Estimates for ideal, clean interfaces

Compound	Theory	W_sep [J/m²]
ThNi2(10-10) (P6/mmm)/Zr(0001) (P63/mmc) junction	ML-r²SCAN+rVV10	4.5
TaMoN(001) (P4/nmm)/NdMg2(100) (Fd-3m) junction	ML-r²SCAN+rVV10	1.88
TaP(103) (I41md)/PrH2(110) (Fm-3m) junction	ML-r²SCAN+rVV10	1.73
ScVO4(101) (I41/amd)/BaMoO4(001) (I41/a) junction	ML-r²SCAN+rVV10	1.02